Estimated by a model fitted to DFT

At the ML-estimated r2SCAN level, interstitial Au in the 0 charge state in cubic BN shows a migration barrier of 1.21 eV.
At the ML-predicted HSE06 level, a complex of Hf substituting for Ga and substitutional La on the Ga sublattice in zinc-blende GaAs shows a binding energy at E_F = mid-gap of 0.05 eV.